To the reader: each result here is what a machine-learned model estimates the named functional would give, not a calculation or measurement. Some random noise has been added.

When the Pt(001)/O-terminated PdCoO2(0001) stack with 0.91 ML of B between the layers (remark: this method has passed no lab check, and failed one on pairs that react) is treated with ML-estimated r2SCAN+rVV10, the work of separation after relaxation is 4.19 J m⁻².
The E_bind for neutral defects (> 0 is attractive) obtained with ML-estimated HSE for the Hf–Pd complex (Hf_i–Pd_Zn) in zinc-blende ZnS is 3.94 eV.
The table lists the ML-estimated r²SCAN segregation energy (best interface site versus semiconductor bulk, negative values favour pile-up) for Nb on SiGe(110) with Be on a host lattice site at the interface (remark: an idealized interface) as about -1.2 eV.
Turning to interstitial Li at the boundary between SiGe(110) and a film of Pt (remark: an idealized interface), the ML-estimated r²SCAN dopant segregation energy (positive if the dopant prefers the semiconductor interior to every interface site) amounts to -1.3 eV.
What does ML-estimated r²SCAN give for the interfacial dopant segregation energy of one P atom in place of a host Si atom at the Si(110) face beneath a layer of Y (remark: an idealized interface)? -1.1 eV.
